SrAcReN4 in P21/m; ML-r²SCAN + spin-orbit coupling; conduction spin splitting coefficient α 0.0000 eV Å
HgSbO3 in P41212; ML-r²SCAN + spin-orbit coupling; conduction spin splitting coefficient α 0.0899 eV Å
ZrAg2TeO6 in Fm-3m; ML-r²SCAN + spin-orbit coupling; conduction spin splitting coefficient α 0.0000 eV Å
TiCs2I2F4 in I4/mmm; ML-r²SCAN + spin-orbit coupling; conduction spin splitting coefficient α 0.0000 eV Å
Hg(SbCl6)Cl in P21/c; ML-r²SCAN + spin-orbit coupling; conduction spin splitting coefficient α 0.0000 eV Å
Ca2Rb3F7 in I4/mmm; ML-r²SCAN + spin-orbit coupling; conduction spin splitting coefficient α 0.0000 eV Å
SnCs2Cl2Br4 in I4/mmm; ML-r²SCAN + spin-orbit coupling; conduction spin splitting coefficient α 0.0000 eV Å
Sn2Ga2O7 in Fd-3m; ML-r²SCAN + spin-orbit coupling; conduction spin splitting coefficient α 0.0000 eV Å
La2RbCsH16N8 in R3; ML-r²SCAN + spin-orbit coupling; conduction spin splitting coefficient α 0.0751 eV Å
CuTl2SrCsGeBr8 in P21/m; ML-r²SCAN + spin-orbit coupling; conduction spin splitting coefficient α 0.0000 eV Å
C4H14S8P2Zn in C2/c; ML-r²SCAN + spin-orbit coupling; conduction spin splitting coefficient α 0.0000 eV Å
BiCs3As2O8 in C2/c; ML-r²SCAN + spin-orbit coupling; conduction spin splitting coefficient α 0.0000 eV Å
Ti6La2Rb6Cl2O17 in P4/nmm; ML-r²SCAN + spin-orbit coupling; conduction spin splitting coefficient α 0.0000 eV Å
TlNaI3 in R-3; ML-r²SCAN + spin-orbit coupling; conduction spin splitting coefficient α 0.0000 eV Å
Ac2LaCs3S6 in C2/m; ML-r²SCAN + spin-orbit coupling; conduction spin splitting coefficient α 0.0000 eV Å
SrCdAsBr in R-3m; ML-r²SCAN + spin-orbit coupling; conduction spin splitting coefficient α 0.0000 eV Å
Cs2LiScF6 in Fm-3m; ML-r²SCAN + spin-orbit coupling; conduction spin splitting coefficient α 0.0000 eV Å
Si12H4F6 in C2/c; ML-r²SCAN + spin-orbit coupling; conduction spin splitting coefficient α 0.0000 eV Å
C12H10Br2O3 in P-1; ML-r²SCAN + spin-orbit coupling; conduction spin splitting coefficient α 0.0000 eV Å
C14H12BIN2O2 in C2/m; ML-r²SCAN + spin-orbit coupling; conduction spin splitting coefficient α 0.0000 eV Å
W3LiO7 in R-3; ML-r²SCAN + spin-orbit coupling; conduction spin splitting coefficient α 0.0000 eV Å
Zn3MgNO2F in Cm; ML-r²SCAN + spin-orbit coupling; conduction spin splitting coefficient α 0.0612 eV Å
C18H12N2S2Pt in P21/c; ML-r²SCAN + spin-orbit coupling; conduction spin splitting coefficient α 0.0000 eV Å
B5F11 in P21/c; ML-r²SCAN + spin-orbit coupling; conduction spin splitting coefficient α 0.0000 eV Å